Machine-learning estimates, not calculations

YB-terminated YB2(11−21) (aluminium diboride type) covered by Al(001)
functional: ML-r²SCAN+rVV10
remark: this method has passed no lab check, and failed one on pairs that react
ideal work of separation: 2.51 J/m²